Estimated by a model fitted to DFT

According to ML-estimated HSE06, carbon on the gallium site next to a F_N substitution in wurtzite GaN (remark: shallow levels aren't counted) has a CBM-referenced depth of ε(+3/+1) of 1.22 eV. According to estimated HSE06, interstitial Cr next to interstitial N in silicon has a binding energy (attraction positive) for Cr_i(+1) + N_i(-1) → Cr_i–N_i(0) of 1.89 eV. According to ML-HSE06, Ga replacing a Si atom paired with a Be interstitial in 4H-SiC has an energy lowering upon pairing, Ga_Si(-1) + Be_i(+2) → Ga_Si–Be_i(+1) of 1.56 eV. At the surrogate r2SCAN level, the +3 state of diffusing Fe interstitials in HfO2 (polar orthorhombic) shows a migration energy of 2.63 eV. At the ML-r2SCAN level, Sb interstitial in the +1 charge state in CaF2 [Fm-3m] (fluorite-type) shows a diffusion barrier of 1.16 eV. According to ML-predicted HSE06, the K-on-Si substitution and the Zr-on-Si substitution side by side in α-quartz SiO2 [P3221] (remark: shallow levels aren't counted) has a position of the -2/-3 level above the VBM of 4.09 eV. At the estimated r2SCAN level, Co migration by the interstitial mechanism in GeO2 [P3121] (α-quartz, charge +3) shows an activation energy for migration of 0.37 eV. At the ML-estimated HSE06 level, the first-neighbour pair formed by a single Ba atom replacing Zn and C occupying one O site in wurtzite ZnO [P63mc] shows a binding energy at E_F = the valence band's top of 1.38 eV. At the surrogate HSE06 level, O-site P with an adjacent O vacancy, q = +1 in anatase TiO2 shows a migration enthalpy of 2.15 eV. At the ML-predicted HSE06 level, Sr in place of one Al atom beside substitutional Mn on the Al sublattice in wurtzite AlN [P63mc] shows a binding energy (positive if they attract) (Mn_Al(+1) + Sr_Al(0) → Mn_Al–Sr_Al(+1)) of 0.99 eV. According to ML-estimated HSE06, a nearest-neighbor pair of Ti in place of one Ga atom and Ta in place of one Ga atom in monoclinic Ga2O3 has a pair binding energy (Ta_Ga(0) + Ti_Ga(0) → Ta_Ga–Ti_Ga(0)) of 0.08 eV. At the ML-estimated HSE06 level, a single Cu interstitial and Ti at a site normally held by In on neighbouring sites in zinc-blende InP shows a binding energy for all-neutral constituents of 0.16 eV. At the ML-estimated HSE06 level, the Lu_C-P_C complex in C [Fd-3m] (remark: shallow levels aren't counted) shows a +2/+1 level relative to the VBM of 1.12 eV. At the ML-r2SCAN level, Br_i in charge state +3 in α-Al2O3 shows a kinetic barrier to long-range diffusion of 2.73 eV. According to ML-predicted r2SCAN, Sc_i in the +1 charge state in MoS2 [P63/mmc] (bulk 2H) has an energy barrier for diffusion (excluding formation) of 1.49 eV. At the ML-HSE06 level, C on As's site next to Ga on As's site in zinc-blende GaAs [F-43m] shows a binding energy for C_As(-1) + Ga_As(-2) → C_As–Ga_As(-3) of -0.47 eV. At the ML-HSE06 level, the Ag_Zr-As_O pair in monoclinic ZrO2 (remark: shallow levels aren't counted) shows a transition level above valence band (+2/+1) of 2.27 eV. According to ML-estimated HSE06, a manganese interstitial beside iron replacing a zinc atom in InGaZnO4 [P2/m] (an ordered alloy) has an energy released by the reaction Fe_Zn(+1) + Mn_i(+4) → Fe_Zn–Mn_i(+5) of -1.39 eV. At the surrogate HSE06 level, the Cl_i defect as a nearest neighbour of Be at a site normally held by La in hexagonal La2O3 [P-3m1] (remark: shallow levels aren't counted) shows a transition level above valence band (0/-1) of 2.67 eV. At the ML-predicted HSE06 level, a nearest-neighbor pair of a Cl atom at an interstitial site and a missing As atom in zinc-blende AlAs shows a binding energy (attraction positive) for v_As(+1) + Cl_i(-1) → v_As–Cl_i(0) of 2.27 eV. At the ML-predicted HSE06 level, a nearest-neighbor pair of a tantalum atom occupying a hafnium site and copper in place of one zirconium atom in HfZrO4 [Pc] (an ordered alloy) (remark: shallow levels aren't counted) shows a ε(-4/-6) − E_V of 5.49 eV. According to surrogate HSE06, a single W atom replacing Al directly beside interstitial Fe in rhombohedral LaAlO3 [R-3c] (remark: shallow levels aren't counted) has a +2/+1 ionization level above the VBM of 3.69 eV. At the surrogate HSE06 level, Ti occupying one B site paired with Cl occupying one N site at nearest-neighbour distance in c-BN shows a pair binding energy for a Fermi level at the valence band's top of -1.34 eV. According to surrogate HSE06, Br in place of one Se atom next to Te at a Se site in 2H-WSe2 [P63/mmc] has a binding energy (positive if they attract) (Br_Se(+1) + Te_Se(0) → Br_Se–Te_Se(+1)) of -0.02 eV. At the estimated r2SCAN level, interstitial As atoms in charge state -1 in litharge-type SnO shows a migration energy of 0.96 eV. According to ML-estimated HSE06, B on Mg's site next to Cl on O's site in rock-salt MgO has a binding energy with pair and constituents neutral of 2.24 eV. At the ML-predicted HSE06 level, interstitial F beside Te at a Ge site in α-Ge shows a binding energy (positive if they attract) (between neutral defects) of 1.54 eV. According to estimated r2SCAN, the Ta interstitial carrying total charge +3 in Si3N4 [P63/m] (β-phase) has a rate-limiting migration barrier of 0.97 eV.